ML-r2SCAN+rVV10 with HSE06 band edges gives Pna21 MgGeN2(010) on I-42d AgInSe2(101) a valence offset (film less substrate) of -1.3 eV. ML-r2SCAN gives amorphous As46Sc33Al21 oxide (remark: a learned potential made the glass) a predicted gap with tail states of 3.7 eV.